Output of a DFT surrogate for materials that may not exist (not simulated directly):

ML-RPBE predicts that hexagonal In₁₂NbNi₃(101̄1) (P6̄m2) has a nitrogen adsorption energy calculated with the RPBE functional of -0.28 eV.

an ML model of the study of adsorption in HSE06+D4 (starting from r2SCAN's structures) gives the (013) surface of Zr3AsO (Pnma) a HSE06-D4 E_ad of H of -1.42 eV.

ML-r²SCAN predicts that hexagonal Zr₆GaC₄(0001) (P6₃/mmc) has a CO adsorption energy (r2SCAN) of -3.42 eV.

ML-RPBE predicts that orthorhombic Ru₃GaTi₂(110) (Cmmm) has a carbon adsorption energy calculated with the RPBE functional of 1.31 eV.

an ML model of the study of adsorption in HSE06 (starting from r2SCAN's structures) gives hexagonal FeAu₄B(101̄0) (P6/mmm) a ΔE_F* (HSE06) of -0.19 eV.

an ML model of the study of adsorption in HSE06 (starting from r2SCAN's structures) predicts that rhombohedral UCoTa₂C₄(011̄8) (R3m) has a ΔE_N* (HSE06) of -1.04 eV.

ML-RPBE gives orthorhombic Cr₃CoB₂(100) (Fmm2) a RPBE-calculated adsorption energy E_ads for OH of -1.18 eV.

ML-RPBE predicts that rhombohedral Zr₁₄Nb₂InSn₇C₈(101̄4) (R3̄m) has a nitrogen adsorption energy calculated with the RPBE functional of -1.20 eV.

an ML model of the study of adsorption in HSE06 (starting from r2SCAN's structures) predicts that orthorhombic Hf₄Ta₂Mo₃Rh₃(112) (Pmmm) has a ΔE_ads(CH₃) at the HSE06 level of -0.32 eV.

an ML model of the study of adsorption in HSE06 (starting from r2SCAN's structures) predicts that orthorhombic NiPd₃O₆(021) (Cmmm) has a ΔE_H* (HSE06) of -1.81 eV.

ML-r²SCAN gives tetragonal LaAu₂Al₂(112) (P4/nmm) an E_ads(H) from r2SCAN of -0.56 eV.

ML-RPBE predicts that trigonal BaZrV₂O₈(101̄1) (P3̄m1) has a sulfur adsorption energy calculated with the RPBE functional of 1.22 eV.

ML-r²SCAN predicts that tetragonal Ti₃PtRh₂(101) (I4/mmm) has an E_ads(H) from r2SCAN of -0.84 eV.

ML-RPBE predicts that triclinic Rb₅Na₂As₆Pd₂Au₃(001) (P1̄) has a hydrogen adsorption energy calculated with the RPBE functional of 0.37 eV.

an ML model of the study of adsorption in HSE06+D4 (starting from r2SCAN's structures) gives monoclinic bismuth selenite(201̄) (P2₁/c) a HSE06-D4 E_ad of S of 1.13 eV.

ML-RPBE gives trigonal LiCo₂Rh(112̄0) (P3m1) an oxygen adsorption energy calculated with the RPBE functional of -0.81 eV.

ML-RPBE predicts that the (10-1) surface of HfTa2C2 (C2/c) has a nitrogen adsorption energy calculated with the RPBE functional of -2.92 eV.

ML-RPBE predicts that rhombohedral Sc₃CdGa₅Sb₄S₃(0001) (R3m) has a sulfur adsorption energy calculated with the RPBE functional of -0.09 eV.

an ML model of the study of adsorption in HSE06 (starting from r2SCAN+rVV10's structures) gives cubic VMn₂₀Al₂B₆(111) (Fm3̄m) a ΔE_H* (HSE06) of -0.86 eV.

an ML model of the study of adsorption in HSE06 (starting from r2SCAN's structures) gives monoclinic Ba₃Sr₂Ir(100) (C2/c) a ΔE_H* (HSE06) of -0.70 eV.

an ML model of the study of adsorption in HSE06 (starting from r2SCAN's structures) predicts that tetragonal Ba₅Ga(112) (P4/mmm) has a ΔE_ads(HCOO) at the HSE06 level of -3.37 eV.

an ML model of the study of adsorption in HSE06+D4 (starting from r2SCAN's structures) predicts that tetragonal La₅Ag₂Al(103) (I4/mcm) has a HSE06-D4 E_ad of O of -3.47 eV.

an ML model of the study of adsorption in HSE06+D4 (starting from r2SCAN's structures) predicts that the (111) surface of Sc4CoPd3 (Im-3m) has a ΔE_ads(OH) at the HSE06-D4 level of -2.24 eV.

ML-r²SCAN predicts that the (001) surface of La6ZnAl3 (Pmmm) has an E_ads(O) from r2SCAN of -3.17 eV.

ML-RPBE gives tetragonal Fe₂Co₅As₂Ir₅(001) (P4/mmm) a hydrogen adsorption energy calculated with the RPBE functional of -0.19 eV.

ML-RPBE gives tetragonal Pt₅InSb(201) (P4/mmm) an oxygen adsorption energy calculated with the RPBE functional of 1.37 eV.

ML-RPBE predicts that the (010) surface of AlGeSi (Cmcm) has a nitrogen adsorption energy calculated with the RPBE functional of 0.24 eV.

ML-RPBE predicts that cubic La₂Pb₂O₇(110) (Fd3̄m) has a hydrogen adsorption energy calculated with the RPBE functional of -1.76 eV.

ML-RPBE predicts that orthorhombic Al₆Cu₁₅Ag₂₂Pd₆Au₁₁(012) (Pmma) has a nitrogen adsorption energy calculated with the RPBE functional of 0.81 eV.

ML-RPBE predicts that monoclinic CdSnSiO₅(001) (P2₁/m) has a RPBE-calculated adsorption energy E_ads for NH₃ of -1.08 eV.

ML-RPBE predicts that tetragonal La₂Be₂SiO₇(201) (P4̄2₁m) has a hydrogen adsorption energy calculated with the RPBE functional of 0.92 eV.

an ML model of the study of adsorption in HSE06+D4 (starting from r2SCAN's structures) predicts that orthorhombic Re₄As₆S₃(101) (Immm) has a ΔE_ads(OH) at the HSE06-D4 level of -0.22 eV.